crystal & theory & result \\
\hline
GaAs1−xSbx (x = 0.8125)/InAs grown on GaAs(001) & ML-HSE06 with spin–orbit coupling & estimated band gap of GaAs0.1875Sb0.8125 0.6 eV \\
InxAl1−xAs (x = 0.4375)/ZnxMg1−xSe (x = 0.1875) grown on AlP(001) & ML-HSE06 with spin–orbit coupling & estimated band gap of In0.4375Al0.5625As 1.3 eV \\
GaAs1−xSbx (x = 0.9375)/InxAl1−xAs (x = 0.5625) grown on CdSe(001) & ML-HSE06 with spin–orbit coupling & estimated band gap of GaAs0.0625Sb0.9375 0.54 eV \\
Zn0.5Cd0.5Se0.125Te0.875/In0.625Ga0.375As on GaSb(001) & ML-HSE06 with spin–orbit coupling & estimated band gap of Zn0.5Cd0.5Se0.125Te0.875 1.4 eV \\
Si1−xGex (x = 0.90625)/Si1−xGex (x = 0.59375) grown on In0.375Al0.625As(001) & ML-HSE06 with spin–orbit coupling & estimated band gap of Si0.09375Ge0.90625 0.46 eV \\
GaAs1−xPx (x = 0.5625)/InxGa1−xP (x = 0.6875) grown on ZnSe(110) & ML-HSE06 with spin–orbit coupling & estimated band gap of GaAs0.4375P0.5625 1.7 eV \\
In0.125Al0.3125Ga0.5625As/InxGa1−xAs (x = 0.4375) grown on GaAs(001) & ML-HSE06 with spin–orbit coupling & estimated band gap of In0.125Al0.3125Ga0.5625As 1.6 eV \\
AlAs1−xPx (x = 0.3125)/GaAs1−xPx (x = 0.8125) grown on GaAs0.0625P0.9375(001) & ML-HSE06 with spin–orbit coupling & estimated band gap of AlAs0.6875P0.3125 1.7 eV \\
MgS0.4375Se0.5Te0.0625/CdS grown on MgS0.8125Te0.1875(001) & ML-HSE06 with spin–orbit coupling & estimated band gap of MgS0.4375Se0.5Te0.0625 3.4 eV \\
AlxGa1−xAs (x = 0.125)/Al0.1875Ga0.8125As0.8125P0.1875 grown on GaAs(001) & ML-HSE06 with spin–orbit coupling & estimated band gap of Al0.125Ga0.875As 1.4 eV \\
Ge/GaAs0.25P0.75 on GaP(001) & ML-HSE06 with spin–orbit coupling & estimated band gap of Ge 0.6 eV \\
InAs1−xPx (x = 0.25)/AlAs1−xPx (x = 0.3125) grown on InP(001) & ML-HSE06 with spin–orbit coupling & estimated band gap of InAs0.75P0.25 0.6 eV \\
GaAs1−xPx (x = 0.125)/Al0.5Ga0.5As0.0625P0.9375 grown on GaAs(001) & ML-HSE06 with spin–orbit coupling & estimated band gap of GaAs0.875P0.125 1.4 eV \\
ZnxMg1−xTe (x = 0.4375)/ZnxMg1−xTe (x = 0.25) grown on ZnTe(001) & ML-HSE06 with spin–orbit coupling & estimated band gap of Zn0.4375Mg0.5625Te 2.4 eV \\
AlAs1−xSbx (x = 0.125)/CdS1−xSex (x = 0.25) grown on GaAs(001) & ML-HSE06 with spin–orbit coupling & estimated band gap of AlAs0.875Sb0.125 1.6 eV \\
In0.1875Ga0.8125As0.75P0.25/Al0.125Ga0.875As0.25P0.5Sb0.25 grown on ZnSe(001) & ML-HSE06 with spin–orbit coupling & estimated band gap of In0.1875Ga0.8125As0.75P0.25 1.3 eV \\